Compound & Symmetry & Theory & Bulk modulus [GPa] \\
\hline
CuPd$_{6}$U & P4/mmm, No. 123 & ML-r²SCAN & 167 \\
triclinic SrVMoPO$_{8}$ & P$\bar{1}$, triclinic & ML-r²SCAN+U & 94 \\
Er2Zn4Cu4Ni3 & Immm & ML-r²SCAN & 123 \\
orthorhombic Hf$_{5}$Pb$_{2}$Se$_{2}$ & Cmmm, orthorhombic & ML-r²SCAN+rVV10 & 92 \\